Estimates, from a fitted model

Columns: ML-estimated band-gap energy [electronvolts]; ML-estimated polycrystalline bulk modulus [gigapascals]; ML-estimated energy of formation [eV per atom]; ML-estimated volume per atom [Å³]
Zn0.6Mn0.4GeN2 | 2.70, 172, -0.39, 11.92
NbC10OF4 | 1.92, 16.7, -0.71, 13.64
Y3MnAgGeSe9 | 1.45, 57, -1.30, 23.7
K3MnP2HO8 | 5.38, 49.4, -2.42, 13.62
Ga4GeSe7 | 2.48, 37.0, -0.69, 25.2
hexagonal Zn0.94Al0.06O (No. 186) | 3.41, 143, -1.91, 11.91
LaP2O | 0.69, 79, -1.95, 19.24
SmSb0.9Nb0.1O4 | 4.10, 158, -2.74, 13.27
WS0.28Se1.72 | 1.70, 53, -0.67, 20.0
PrSrPO | 1.72, 77, -2.46, 22.4
tetragonal Cs3Mg2I0.35Cl6.65 (No. 139) | 6.68, 22.4, -2.28, 29.8
Cu2Al0.06Ge0.94Se3 | 1.08, 51, -0.32, 21.7
KNa4NO5 | 3.28, 35.2, -1.35, 14.11
K0.8Na0.2B15 | 0.48, 152, -0.13, 8.60
cubic Cs2SnBr2.95I0.05Cl3 (No. 225) | 3.34, 10.7, -1.62, 33.5
B2H10Rh2Cl8O7 | 2.61, 20.5, -1.17, 13.67
monoclinic Sc0.2As0.8S3 (No. 11) | 2.21, 14.2, -0.36, 24.4
K6OCl4 (R-3c) | 4.15, 19.7, -1.99, 28.8
Cs0.84Rb0.16SnI3 | 1.32, 13.8, -1.02, 45.2
Cs2HoBiP2O9 | 3.79, 51, -2.61, 17.08
KSnP | 1.06, 33.2, -0.46, 29.4
H4RbTl | 4.11, 10.6, -0.05, 18.92
Si0.79Ge0.21Ru | 0.25, 204, -0.59, 13.11
ZnAl0.56Ga1.44O4 (Fd-3m) | 4.97, 198, -2.43, 10.09